formula  space group  method  imaginary dielectric function ε$_2$(633 nm)
ZnCuPt  I4mm  ML-r2SCAN meta-GGA  13.7
AgPd$_3$  Imm2  ML-r2SCAN meta-GGA  18.1
Pd2Ni2Ga3  Cmcm  ML-r2SCAN meta-GGA  14.8
YN$_4$  P-1  ML-r2SCAN meta-GGA  2.0
Ca$_3$Gd$_3$Si$_4$Au$_{18}$  Immm  ML-r2SCAN meta-GGA  15.3
Ru$_2$O$_6$S  P2$_1$  ML-r2SCAN+rVV10  4.8
SnAuLaGe$_2$  I-4m2  ML-r2SCAN meta-GGA  24.9
Rh$_3$Se$_2$Si$_2$  R-3m  ML-r2SCAN meta-GGA  16.2
Ga$_3$ZnNi$_4$  Cmmm  ML-r2SCAN meta-GGA  9.4
RhBi$_2$Cu$_3$Y$_{12}$S$_6$  R-3m  ML-r2SCAN+rVV10  8.3
Lu15Ge9Sb6Ir6Pt4  R-3m  ML-r2SCAN meta-GGA  15.5
GaAuRhZr  I-4m2  ML-r2SCAN meta-GGA  24.4
La3In3Al8  Immm  ML-r2SCAN meta-GGA  28.7
SnIn$_{30}$Mg$_7$La$_9$  Pc  ML-r2SCAN meta-GGA  25.7
CaMn2Co6Ir  P-3m1  ML-r2SCAN meta-GGA  21.4
Ir$_6$Ti$_5$Ge  Immm  ML-r2SCAN meta-GGA  28.7